Q: What does ML-r2SCAN meta-GGA give for HfCrC (space group P-62m)?
A: The ε2^inter(2 eV) is 24.2.

Task: estimate the ML-r2SCAN meta-GGA result for hexagonal Pd-Sn compound Pd₂Sn (space group P6₃/mmc).
Answer: ε2^inter(2 eV) 9.4

Task: estimate the ML-r2SCAN meta-GGA result for orthorhombic Ce-Fe-Ni-Ir compound Ce₂FeNiIr₇ (space group Pmm2).
Answer: ε2^inter(2 eV) 33.5

Task: estimate the ML-r2SCAN meta-GGA result for orthorhombic calcium nickel silicide (Ca₂Ni₃Si₂) (space group Pmma).
Answer: ε2^inter(2 eV) 14.8

Task: estimate the ML-r2SCAN meta-GGA result for tetragonal Sr-In-Ga compound Sr₅InGa₂ (space group I4/mcm).
Answer: ε2^inter(2 eV) 13.5

Task: estimate the ML-r2SCAN meta-GGA result for tetragonal Ni-Zn-Y compound Ni₅ZnY₂ (space group P4/mmm).
Answer: ε2^inter(2 eV) 22.7

Q: What does ML-r2SCAN meta-GGA give for monoclinic Ba-Ag-In compound BaAg₃In₂ (space group C2/m)?
A: The ε2^inter(2 eV) is 14.4.

Task: estimate the ML-r2SCAN meta-GGA result for orthorhombic Er-Zn compound ErZn₂ (space group Cmcm).
Answer: ε2^inter(2 eV) 12.3

Q: What does ML-r2SCAN meta-GGA give for rhombohedral La-Zn-In compound La₂Zn₁₅In₂ (space group R-3m)?
A: The ε2^inter(2 eV) is 40.8.

Q: What does ML-r2SCAN meta-GGA give for ZrTa5Cr6 (space group Immm)?
A: The ε2^inter(2 eV) is 19.5.

Task: estimate the ML-r2SCAN meta-GGA result for tetragonal Nd-Zr-In compound NdZrIn₆ (space group P4/mmm).
Answer: ε2^inter(2 eV) 27.9

Q: What does ML-r2SCAN+rVV10 give for SrCa2GaN (space group P4/mmm)?
A: The ε2^inter(2 eV) is 5.01.

Task: estimate the ML-r2SCAN meta-GGA result for tetragonal Hf-Tc-In compound Hf₃TcIn₂ (space group P4/mmm).
Answer: ε2^inter(2 eV) 23.6

Q: What does ML-r2SCAN meta-GGA give for tetragonal CaRhBN (space group P4/nmm)?
A: The ε2^inter(2 eV) is 7.7.

Q: What does ML-r2SCAN meta-GGA give for hexagonal Mg-Pd-Ag-In compound Mg₃PdAg₂In₃ (space group P-62m)?
A: The ε2^inter(2 eV) is 23.2.

Task: estimate the ML-r2SCAN meta-GGA result for YMg6Ga2 (space group P4/mmm).
Answer: ε2^inter(2 eV) 24.3

Task: estimate the ML-r2SCAN meta-GGA result for monoclinic Mg-Cu-Ga compound Mg₆CuGa₂ (space group C2/m).
Answer: ε2^inter(2 eV) 19.9

Q: What does ML-r2SCAN meta-GGA give for Sr3Al5Cu12Ge2 (space group P63mc)?
A: The ε2^inter(2 eV) is 18.3.

Q: What does ML-r2SCAN meta-GGA give for orthorhombic calcium hexaboride (space group Immm)?
A: The ε2^inter(2 eV) is 0.91.

Task: estimate the ML-r2SCAN+rVV10 result for monoclinic copper lead gold selenide (CuPb₃Au₂Se₁₂) (space group C2/m).
Answer: ε2^inter(2 eV) 10.6

Q: What does ML-r2SCAN meta-GGA give for tetragonal La-Co-Ir-Ga compound La₂Co₃IrGa₄ (space group P-4m2)?
A: The ε2^inter(2 eV) is 20.1.

Task: estimate the ML-r2SCAN+rVV10 result for tetragonal Y-Cu-Bi compound Y₅Cu₂Bi (space group I4/mcm).
Answer: ε2^inter(2 eV) 11.0

Q: What does ML-r2SCAN meta-GGA give for trigonal PrZr₂Al₄FeGe₃ (space group P-3m1)?
A: The ε2^inter(2 eV) is 20.5.

Task: estimate the ML-r2SCAN meta-GGA result for monoclinic lanthanum scandium gallium germanide (La₃Sc₃Ga₈Ge₄) (space group Pm).
Answer: ε2^inter(2 eV) 24.6

Task: estimate the ML-r2SCAN meta-GGA result for monoclinic La-Ni-Rh compound La₃NiRh (space group C2/m).
Answer: ε2^inter(2 eV) 19.0

Q: What does ML-r2SCAN meta-GGA give for orthorhombic Sr₂Pd₃AsP₂ (space group Immm)?
A: The ε2^inter(2 eV) is 9.6.

Q: What does ML-r2SCAN meta-GGA give for tetragonal Pd-Cu-Sc compound PdCu₆Sc (space group I4/mmm)?
A: The ε2^inter(2 eV) is 17.1.

Task: estimate the ML-r2SCAN meta-GGA result for orthorhombic ordered Ba₁.₅Ca₁.₅Er₂Ni₄As₈ (space group Amm2).
Answer: ε2^inter(2 eV) 12.0

Q: What does ML-r2SCAN meta-GGA give for TiCrAl6 (space group P2/m)?
A: The ε2^inter(2 eV) is 27.6.

Task: estimate the ML-r2SCAN meta-GGA result for Ag6Zn (space group R-3m).
Answer: ε2^inter(2 eV) 0.91

Q: What does ML-r2SCAN meta-GGA give for tetragonal Ca-Ni-Zn compound CaNi₉Zn₂ (space group I4₁/amd)?
A: The ε2^inter(2 eV) is 19.8.

Q: What does ML-r2SCAN meta-GGA give for Rh4Zn2BN (space group P4/mmm)?
A: The ε2^inter(2 eV) is 19.5.